# Values estimated by a neural network for known or invented materials

ML-DFT (r2SCAN) run on SrLaSc₃Sn₆Pd₆ in Cmmm finished: predicted E_gap = 0.00 eV
ML-r²SCAN+rVV10 run on Ta–Y–O glass (17.5 at.% Ta, 15.5 at.% Y and 67 at.% O) (remark: a learned potential made the glass) finished: formation energy per atom = -3.45 eV/atom
ML-DFT (r2SCAN) run on La₄Au₂O₉ in P-3 finished: r2SCAN high-frequency relative permittivity = 5.03
ML-r²SCAN+rVV10 run on amorphous Hf60Zr18Ta12Al10 oxide (remark: a learned potential made the glass) finished: formation energy per atom = -3.58 eV/atom
ML-hybrid DFT (HSE06) run on PrLa₃Mn₂V₂O₁₂ in C2 finished: clamped-ion dielectric permittivity ε(∞) = 5.57
ML-HSE06 + spin-orbit coupling run on Si0.78125Ge0.21875/Si0.875Ge0.125 on Si(001) (remark: this method failed a lab check) finished: VBM of Si₀.₇₈₁₂₅Ge₀.₂₁₈₇₅ relative to Si₀.₈₇₅Ge₀.₁₂₅ = 0.10 eV
ML-r²SCAN with HSE06 band edges run on Ti₅Ge₃/silicon(001) interface (remark: this method failed a lab check) finished: n-type barrier height = 0.31 eV
ML-RPBE run on CoPt₂Ge₄(110) surface in C2/m finished: E_ads(H) from RPBE = -0.07 eV
ML-DFT (r2SCAN) run on SrNiN in P4₂/mmc, neutral N monovacancy (V_N), N-rich finished: defect formation energy = 3.39 eV
ML-DFT (r2SCAN) run on BaMgBeTe₃ in Cmcm finished: predicted E_gap = 1.53 eV
ML-DFT (r2SCAN) run on film of crystalline zirconium nitride on amorphous zirconia (remark: a learned potential made the glass; this method failed a lab check) finished: effective gate work function φm,eff = 3.41 eV
ML-HSE06 + spin-orbit coupling run on junction between germanium and Zn₀.₆₂₅Hg₀.₃₇₅S (substrate: GaAs(001)) (remark: this method failed a lab check) finished: CBM of Hg₀.₃₇₅Zn₀.₆₂₅S relative to Ge = -0.44 eV
ML-r²SCAN+rVV10 with HSE06 band edges run on I-42d MgSiAs2(100) on R-3m NaTmS2(10-14), fit 3 (remark: 4f levels left out) finished: VBM of MgSiAs₂ relative to NaTmS₂ = 1.60 eV
ML-DFT (r2SCAN) run on Pt₃IrO₈ in Immm, neutral Ir monovacancy (V_Ir), Ir-rich finished: defect formation energy = 4.45 eV
ML-DFT (r2SCAN) run on Mg₆VCuO₈ in P-1, neutral Mg monovacancy (v_Mg), Mg-rich finished: defect formation energy = 2.84 eV
ML-DFT (r2SCAN) run on CaZnGe₂As₄ in I-4 finished: mean κ_lat at 300 K with no phonon–isotope scattering (r2SCAN phonon BTE) = 1.51 W/mK